Estimates for ideal, clean interfaces

Q: What does ML-estimated r2SCAN+rVV10 give for the TiB2 (10-11)/Nb2Se3 (10-1) interface?
A: The work of separation is 1.2 J m-2.

Task: estimate the ML-estimated r2SCAN+rVV10 result for the BiOI (001)/XeF2 (101) interface.
Answer: work of separation 0.1 J m-2

Q: What does ML-estimated r2SCAN+rVV10 give for the NbFeSb (100)/GaAs (110) interface?
A: The work of separation is 1.6 J m-2.

Task: estimate the ML-estimated r2SCAN+rVV10 result for the TiSi2 (010) (Cmcm)/Ge2Sb2Te5 (0001) interface (remark: this method failed a lab check: work of separation).
Answer: work of separation 1.3 J m-2

Q: What does ML-estimated r2SCAN+rVV10 give for the cubic TaN (100)/FeAl3Si2 (001) interface?
A: The work of separation is 2.7 J m-2.

Task: estimate the ML-estimated r2SCAN+rVV10 result for P-3m1 Sc2C(0001) on P4/mbm V3B2(110).
Answer: work of separation 3.9 J m-2

Q: What does ML-estimated r2SCAN+rVV10 give for the Ru2Si (001)/BaZrO3 (100) interface (remark: this method failed a lab check: work of separation)?
A: The work of separation is 1.5 J m-2.

Task: estimate the ML-estimated r2SCAN+rVV10 result for the Ni2Si (101)/TaBO4 (110) interface (remark: this method failed a lab check: work of separation).
Answer: work of separation 1.4 J m-2

Task: estimate the ML-estimated r2SCAN+rVV10 result for the LaNi2 (100)/GeAsSe (001) interface (remark: this method failed a lab check: work of separation).
Answer: work of separation 2.1 J m-2

Q: What does ML-estimated r2SCAN+rVV10 give for P63/mcm Zr5Al3C(10-10) on Pnma LaYO3(100) (remark: this method failed a lab check: work of separation)?
A: The work of separation is 1.9 J m-2.

Q: What does ML-estimated r2SCAN+rVV10 give for the PtSn (10-10)/NaBr (100) interface (remark: this method failed a lab check: work of separation)?
A: The work of separation is 0.4 J m-2.

Task: estimate the ML-estimated r2SCAN+rVV10 result for the ScB2 (10-11)/SrGa4 (103) interface.
Answer: work of separation 1.8 J m-2

Task: estimate the ML-estimated r2SCAN+rVV10 result for R-3m Pt2Te3(0001) on R-3m RbTmO2(0001) (remark: this method failed a lab check: work of separation).
Answer: work of separation 0.3 J m-2

Q: What does ML-estimated r2SCAN+rVV10 give for the NbP (101)/BaZnF4 (010) interface (remark: this method failed a lab check: work of separation)?
A: The work of separation is 0.7 J m-2.

Task: estimate the ML-estimated r2SCAN+rVV10 result for the IrGe (011)/ZrSe3 (001) interface (remark: this method failed a lab check: work of separation).
Answer: work of separation 0.8 J m-2

Task: estimate the ML-estimated r2SCAN+rVV10 result for the MoN (11-20)/monoclinic MoO2 (010) interface.
Answer: work of separation 2.5 J m-2

Task: estimate the ML-estimated r2SCAN+rVV10 result for the rock salt-type KBr (001)–Au (001) interface (remark: this method failed a lab check: a work of adhesion's change between two substrates).
Answer: work of separation 0.5 J m-2

Q: What does ML-estimated r2SCAN+rVV10 give for the Mo2B (001)/SrRuO3 (010) interface?
A: The work of separation is 5.6 J m-2.

Task: estimate the ML-estimated r2SCAN+rVV10 result for the Ti2N (210)/hexagonal Si3N4 (10-10) interface (remark: this method failed a lab check: work of separation).
Answer: work of separation 3.4 J m-2

Q: What does ML-estimated r2SCAN+rVV10 give for the NiSb (10-11)/InTe (100) interface?
A: The work of separation is 1.5 J m-2.

Task: estimate the ML-estimated r2SCAN+rVV10 result for P63/mmc Co(10-11) on Pm-3m ZrRu(111).
Answer: work of separation 4 J m-2

Q: What does ML-estimated r2SCAN+rVV10 give for the SrNbO3 (100)/Nb2Se (100) interface?
A: The work of separation is 1.6 J m-2.

Task: estimate the ML-estimated r2SCAN+rVV10 result for the Cu3Au (100)/Nb3Te (100) interface.
Answer: work of separation 3.2 J m-2

Task: estimate the ML-estimated r2SCAN+rVV10 result for the Hf2Si (001)/Ni (100) interface.
Answer: work of separation 4.7 J m-2

Q: What does ML-estimated r2SCAN+rVV10 give for the Cr2AlC (0001)/PbSe (110) interface (remark: this method failed a lab check: work of separation)?
A: The work of separation is 2.3 J m-2.

Task: estimate the ML-estimated r2SCAN+rVV10 result for the Ag3Sn (001)/CsCuO (110) interface (remark: this method failed a lab check: work of separation).
Answer: work of separation 0.5 J m-2

Q: What does ML-estimated r2SCAN+rVV10 give for P63/mmc AuSn(0001) on Cmcm ScGe(001)?
A: The work of separation is 2.1 J m-2.

Task: estimate the ML-estimated r2SCAN+rVV10 result for the BaAgP (0001)/CdTe (111)B interface.
Answer: work of separation 1.1 J m-2

Task: estimate the ML-estimated r2SCAN+rVV10 result for the PtTe2 (0001)/Bi2Ru2O7 (111) interface.
Answer: work of separation 0.7 J m-2

Task: estimate the ML-estimated r2SCAN+rVV10 result for Pm-3m LaPb3(111) on P6/mmm ThNi2(0001).
Answer: work of separation 2.6 J m-2

Task: estimate the ML-estimated r2SCAN+rVV10 result for the Be (0001)/Si (110) interface (remark: this method failed a lab check: work of separation).
Answer: work of separation 2.3 J m-2

Q: What does ML-estimated r2SCAN+rVV10 give for the PdCoO2 (0001)/Co2AlSi2 (11-20) interface?
A: The work of separation is 4.8 J m-2.